Formula  Symmetry  System  Functional  Remark  Result
ordered Ga0.5Al0.5P  No. 115  Mg(Ga)  ML-r²SCAN with HSE06 band edges  further charges may be stable  acceptor ionization energy (0/-1) 0.05 eV
Cs3Bi3As2P2Se12  No. 227  -  ML-r2SCAN  -  ε∞ (r2SCAN) 8.1